Learned estimates of DFT results for materials that may not exist (not calculations)

We ran ML-r2SCAN+rVV10 on LaY3As4H12Br12 [P-1] and found that its mean sound speed is 1.5 km/s. When Hf5TaC4 [C2/m] is calculated with ML-r2SCAN meta-GGA, the reflectance (550 nm) is 46 %. We ran ML-r2SCAN meta-GGA on Ca2Rh3PtSn4 [I4mm] and found that its unscreened plasma energy of free electrons is 3.8 eV. When SiC(110) (F-43m) deposited on NiCl2(0001) is calculated with ML-r2SCAN+rVV10 with HSE06 band edges, the conduction offset (film less substrate) is -0.4 eV.